Approximate values from a learned model for known or invented materials (not first-principles results).

* triclinic Rb₂PbO₂ (space group P-1): ML-r2SCAN+rVV10 hole density-of-states effective mass 4.8 mₑ
* trigonal ScRh₃Zn₂ (space group P-3m1): ML-r2SCAN meta-GGA (remark: probably metallic, and in good metals electrons carry most of the heat) amorphous limit of the lattice thermal conductivity 1.04 W m⁻¹ K⁻¹
* rhombohedral Nd₄Zn₁₈Cu₃Si₃Sb₁₇P₆ (space group R3): ML-r2SCAN meta-GGA B/G 1.93
* Sr3(BO3)2 (space group Pnnm): ML-r2SCAN meta-GGA ionic dielectric constant ε_ion 5.6
* tetragonal Co₃NiPt₁₂ (space group P4/mmm): ML-r2SCAN meta-GGA N(EF) with SOC 0.97 per eV per atom
* tetragonal Ba₂ZnO₂F₂ (space group I4/mmm): ML-r2SCAN meta-GGA estimated bandgap volume deformation potential αV -1.43 eV
* orthorhombic Si₃Cu₄Sn₄ (space group Immm): ML-r2SCAN meta-GGA largest principal value of ωp 6.42 eV
* amorphous Ge39As7Te36Se18: ML-r2SCAN+rVV10 (remark: a learned potential made the glass) mean coordination number ⟨r⟩ 2.8